Crystal, Symmetry, Method, Result
rhombohedral BiIn₂Se, R3̄m, ML-r2SCAN+rVV10, DOS at the Fermi level 0.338 per eV per atom
tetragonal CrAlNiO₄, P4₁, ML-r2SCAN+U, magnetisation μ0M 0.005 T
rhombohedral RhCaBa₃O₆(112̄0), R3̄c, ML-r²SCAN, predicted band gap at the surface 0.25 eV
orthorhombic TaCs₂Te₃, Cmcm, ML-r2SCAN+rVV10 shifted to the HSE06 gap, refractive index extrapolated to infinite wavelength 2.52